Estimates for ideal, clean interfaces

Compound	Functional	Remark	Ideal work of separation [J m⁻²]
R-3m KTbS2(10-11) on I4/mmm KrF2(101)	surrogate r2SCAN+rVV10	-	0.6
Ti₃B₄(001) grown on hexagonal MoS₂(0001)	surrogate r2SCAN+rVV10	this method failed a lab check: work of separation	1.5
Ni₂Ge(001) grown on NaNO₃(10-14)	surrogate r2SCAN+rVV10	this method failed a lab check: work of separation	0.8
Au(110) grown on As₂Te₃(001)	surrogate r2SCAN+rVV10	this method failed a lab check: work of separation	1.1
NiAl(110) on Pt-ended PtCoO2(0001) (delafossite structure)	surrogate r2SCAN+rVV10	this method has passed no lab check, and failed one on pairs that react	5.4
ThRh₃(110) grown on SnO₂(100)	surrogate r2SCAN+rVV10	this method failed a lab check: work of separation	2.9
Pm-3m MgPd(110) on P-62m TaN(10-11)	surrogate r2SCAN+rVV10	-	2.4
Ti(10-11) grown on Pt(100)	surrogate r2SCAN+rVV10	-	6.9